Estimates, from a fitted model

ML-estimated average atomic volume [Å^3]
Ga₂Sr₃As₄, 26.7
RbMoF5, 17.35
Sr2SeO3F2, 15.55
ErH₈C₄ClO₈, 10.62
PbInHo, 26.1
Ta5Ag2S2H10N4, 11.04
Ir₂CSe₃NF₁₁, 16.09
Bi₅CeBrO₁₁, 16.43